Surrogate-model predictions

Formula & System & Functional & Association energy (isolated defects minus complex) for C_O•••••• + Li_Hf′ → (C_O–Li_Hf)••••• [eV] \\
\hline
m-HfO2 & C_O-Li_Hf pair & ML-estimated HSE06 & 4.37 \\